Estimated by a model fitted to DFT

| formula | theory | work of separation [J/m²] |
|---|---|---|
| tetragonal FeGa<sub>3</sub>(101) on top of cubic CdSe(110) | ML-estimated r2SCAN+rVV10 | 1.46 |
| cubic Nb<sub>3</sub>Te(100) on top of cubic LaMg<sub>3</sub>(100) | ML-estimated r2SCAN+rVV10 | 2.58 |
| P4/mmm MnAl(001) on P-3m1 Zr5Te6(10-11) | ML-estimated r2SCAN+rVV10 | 1.65 |
| rhombohedral KErS<sub>2</sub>(0001) on top of rhombohedral Bi<sub>2</sub>Te<sub>3</sub>(0001) | ML-estimated r2SCAN+rVV10 | 0.3 |